# Predictions of a model fitted to DFT for possibly hypothetical materials (not calculations)

ML-r²SCAN+rVV10 run on Y2AsTe (Cmcm) finished: elastic stiffness C44 = 44.1 GPa
ML-r2SCAN run on YRhF6 (R-3), (21-34) surface finished: mean in-plane tensile surface stress = 0.26 N/m
ML-r2SCAN run on MnRuAl2 (Pmc21) finished: highest magnetic moment on any atom = 3.43 μ_B
ML-r2SCAN run on TlCd2In3F16 (P21), at 300 K finished: τ_median of heat-conducting phonons = 5.0 ps
ML-r2SCAN run on B2AsSb (Pmm2) finished: F_vib including zero-point energy at 600 K = -32 meV/atom
ML-r²SCAN+rVV10 shifted to the HSE06 gap run on C10H8F3LiN4O (P-1) finished: double refraction at long wavelengths = 0.34
ML-r²SCAN+SOC run on MgCd2(NbO4)2 (P-1) finished: CB spin-splitting coefficient α = 0.0000 eV Å
ML-r²SCAN+rVV10 run on CuPd(110) on a Ti-terminated Ti5Si3(10−11) substrate (remark: this method failed a lab check) finished: work of adhesion Wad (at most 2γ_metal) = 3.80 J m⁻²